Output of a DFT surrogate for possibly hypothetical materials

| compound | space group | theory | result |
|---|---|---|---|
| Zr16Th4C5As15 | F-43m, cubic | ML-DFT (r2SCAN) | crystal binding energy relative to isolated atoms 6.13 eV atom⁻¹ |
| KTl2AsSe3S | Cm, monoclinic | ML-r2SCAN+rVV10 shifted to the HSE06 gap | long-wavelength refractive index 2.76 |
| Sr4SbAsO | Cmcm, orthorhombic | ML-r2SCAN+rVV10 | electron effective mass along c 0.46 m_0 |
| LaZn2Sn | P4/mmm, tetragonal | ML-DFT (r2SCAN) | bare conduction-electron plasma energy Ep 5.37 eV |